Machine-learning estimates, not calculations

the LiPb(10-11) [R-3m]/SiC(100) [F-43m] interface was studied in ML-estimated r²SCAN+rVV10 (remark: this method failed a lab check: work of separation), where its W_sep equals 2.67 J m-2. Fm-3m YP(100) on P-4m2 AlInAs2(001) [zincblende (100)] was studied in ML-estimated r²SCAN+rVV10 (remark: this method failed a lab check: work of separation), where its W_sep equals 1.19 J m-2. the AgAuF4(100) [I4/mcm]/CuAlO2(10-10) [P6_3/mmc] interface was studied in ML-estimated r²SCAN+rVV10, where its W_sep equals 1.3 J m-2. Within ML-estimated r²SCAN+rVV10, the CaAg(001) [Cmcm]/Al(100) [Fm-3m] interface is found to have a W_sep of 1.85 J m-2.